Surrogate-model predictions for materials that may not exist (not simulated directly):

With ML-r2SCAN, we obtain for TlBiTiSnO6 (R3m) an average electron effective mass of 0.70 m_0.
Calculations on Rh(001) on a Si-terminated A15-structured V3Si(111) substrate with ML-r2SCAN+rVV10 (remark: this method failed a lab check) yield a W_sep of 5.34 J/m2.